Estimates only: a machine-learned model predicted what each named method would give, and no value below is a calculation or measurement. Some random noise has been added.

The ML-estimated r2SCAN meta-GGA segregation energy (dopant energy at the best interface site minus that inside the semiconductor) for tungsten at an interstitial site at an interface site in the a-Ba₀.₈La₀.₂O₁.₁/Si(001) stack (remark: an idealized interface; a learned potential made the glass) is -1.37 eV.
The predicted segregation energy per dopant atom for an interstitial fluorine atom in the interfacial region of MoIr₃/SiGe(001) (remark: an idealized interface), using ML-estimated r2SCAN meta-GGA, is -1.2 eV.
For reference, the ML-estimated r2SCAN meta-GGA interfacial dopant segregation energy for phosphorus on the Si sublattice at the interface between Pd₅In₃ (relaxed from COD 1539292) and Si(111) (remark: an idealized interface) is -0.95 eV.
With the ML-estimated r2SCAN meta-GGA functional, the interfacial segregation energy (energy at the preferred interface site, taking the semiconductor interior as zero) for a substitutional bismuth atom at the interface of LaCu₂ on Si(111) (remark: an idealized interface) works out to -1.65 eV.
We consider the Lu (hcp)/Si(001) interface with the F_i defect (remark: an idealized interface), for which the ML-estimated r2SCAN meta-GGA segregation energy per atom (most stable interface position minus a position inside the semiconductor) is -2.78 eV.
Note on W₅Si₃ on Si(111) with one manganese atom in an interstitial position at the interface (remark: an idealized interface): interface segregation energy with ML-estimated r2SCAN meta-GGA is -2.6 eV.
The ML-estimated r2SCAN meta-GGA bulk-to-interface segregation energy for the La/Si(111) interface with the Zn_i defect (remark: an idealized interface) is -2.87 eV.
If ML-estimated r2SCAN meta-GGA is used for a single aluminum interstitial placed at the Ni₅Ga₃-on-Si(111) interface (remark: an idealized interface), the resulting segregation energy (final minus initial energy as the dopant leaves the semiconductor interior for the best interface site) is -2.7 eV.
ML-estimated r2SCAN meta-GGA predicts the interfacial segregation energy (energy at the preferred interface site, taking the semiconductor interior as zero) for one beryllium atom in place of a host Si atom at the interface that Si(111) forms with PtIn₂ (relaxed from COD 9009697) (remark: an idealized interface) to be -2.2 eV.
ML-estimated r2SCAN meta-GGA predicts the dopant segregation energy (positive if the dopant prefers the semiconductor interior to every interface site) for an interstitial nickel atom sitting between the Ti₂Pd₃ film and the Si(001) surface (remark: an idealized interface) to be about -1.7 eV.
In this work, the segregation energy (minimum dopant energy over interface sites minus its energy within the semiconductor) for interstitial iron at the CuZn/Ge(111) interface (remark: an idealized interface) at the ML-estimated r2SCAN meta-GGA level is about -1.38 eV.
Applied to an interstitial scandium atom sitting between the a-HfO₂ film and the Si(001) surface (remark: an idealized interface; a learned potential made the glass), ML-estimated r2SCAN meta-GGA gives the segregation energy (final minus initial energy as the dopant leaves the semiconductor interior for the best interface site) as about -4.2 eV.
The entry for a substitutional germanium atom at an interface site in the Na/Si(110) stack (remark: an idealized interface) records the ML-estimated r2SCAN meta-GGA segregation energy (minimum dopant energy over interface sites minus its energy within the semiconductor) as -0.3 eV.
For a system consisting of antimony on the Si sublattice at the interface of Si(110) with an overlayer of W (remark: an idealized interface), the ML-estimated r2SCAN meta-GGA segregation energy per dopant atom is about -1.5 eV.
